# Surrogate-model predictions (not simulated directly)

AgNbZr in P4/nmm, No. 129 by ML-r²SCAN → lowest volume plasmon energy Ep 11.8 eV
Al2YN3 in Cmc21, No. 36, (311) slab, from the bulk band edges by ML-HSE → EA 0.90 eV